Estimates for ideal, clean interfaces

At the ML-estimated r²SCAN+rVV10 level, Ni(111) on Al2SiO5(101) (andalusite structure) (remark: this method failed a lab check: a work of adhesion's change between two substrates) shows a work of interfacial separation per unit area of 0.97 J m-2.
At the ML-estimated r²SCAN+rVV10 level, tetragonal Ga₂Te₅ (100)/trigonal Sm₂O₂S (0001) shows an interface separation energy of 0.34 J m-2.
According to ML-estimated r²SCAN+rVV10, tetragonal NbP (103)/tetragonal CuAl₂ (211) has an interface separation energy of 2.26 J m-2.
According to ML-estimated r²SCAN+rVV10, I-42m Zr3GeO8(001) on P-421m BaS3(001) has an interface separation energy of 0.56 J m-2.
At the ML-estimated r²SCAN+rVV10 level, a film of Ti (0001) on Y-terminated YB₂ (112̄1) (aluminium diboride type) (remark: this method has passed no lab check, and failed one on pairs that react) shows a work of interfacial separation per unit area of 2.62 J m-2.
According to ML-estimated r²SCAN+rVV10, cubic PdCu₃ (100)/cubic NiAl (110) has an interface separation energy of 3.38 J m-2.
According to ML-estimated r²SCAN+rVV10, Sc(0001) on BaO-ended BaTiO3(001) (cubic perovskite structure) (remark: this method failed a lab check: a work of adhesion's change between two substrates) has a work of interfacial separation per unit area of 1.35 J m-2.
According to ML-estimated r²SCAN+rVV10, rhombohedral CaCO₃ (101̄1)/monoclinic MnPS₃ (001) has an interface separation energy of 0.24 J m-2.
At the ML-estimated r²SCAN+rVV10 level, SiO₂ (101) [P4₁2₁2]/trigonal SrMg₂Sb₂ (101̄1) shows an interface separation energy of 1.75 J m-2.
At the ML-estimated r²SCAN+rVV10 level, Im-3m Ra(110) on Ccce AuSn4(001) shows an interface separation energy of 1.44 J m-2.
At the ML-estimated r²SCAN+rVV10 level, tetragonal PrOCl (001)/tetragonal ZrO₂ (100) shows an interface separation energy of 0.41 J m-2.
According to ML-estimated r²SCAN+rVV10, orthorhombic NiSi (111)/hexagonal Hf₂S (0001) has an interface separation energy of 4.7 J m-2.